Machine-learning estimates, not calculations

We ran ML-estimated HSE06 hybrid DFT on Ni_Hf–Ta_Hf in m-HfO2 (remark: shallow levels aren't counted) and found that its (4-/3-) level relative to the valence band maximum is 5.53 eV.
When Hf_Ga–Re_Ga in beta-Ga2O3 (C2/m) is calculated with surrogate HSE06 hybrid DFT (remark: shallow levels aren't counted), the (+/2+) level relative to the valence band maximum is 3.17 eV.
We ran estimated HSE06 hybrid DFT on v_La–Cr_i in hexagonal La2O3 (remark: shallow levels aren't counted) and found that its (2-/-) level relative to the valence band maximum is 3.67 eV.
We ran ML-estimated HSE06 hybrid DFT on La_Zr–Ti_Zr in HfZrO4 (Pc) (chemically ordered alloy) (remark: shallow levels aren't counted) and found that its (2-/-) level relative to the valence band maximum is 4.04 eV.